Estimated by a model fitted to DFT

Crystal  Case  Theory  Remark  Result
alpha-alumina  H_i–B_Al pair  estimated HSE06 hybrid DFT  -  binding energy E_b (positive = bound) for neutral defects 1.06 eV
4H-silicon carbide  Ti_Si–Cr_C pair  surrogate HSE06 hybrid DFT  shallow levels aren't counted  E(1+/0) - E_VBM 1.66 eV